At the ML-r²SCAN level, Ti<sub>3</sub>N [Cmme, orthorhombic] shows an estimated energy band gap of 0.00 eV. At the ML-r²SCAN level, ZrPt<sub>4</sub>Mg [Cmcm, orthorhombic] shows an estimated energy band gap of 0.00 eV. According to ML-r2SCAN+rVV10, BaAl<sub>4</sub>Ga<sub>3</sub>Se<sub>4</sub>S<sub>7</sub> [Pmn2<sub>1</sub>, orthorhombic] has an estimated energy band gap of 1.28 eV. According to ML-r2SCAN+U, CeCoTc<sub>2</sub>PO<sub>9</sub> [Pbcn, orthorhombic] has an estimated energy band gap of 0.79 eV.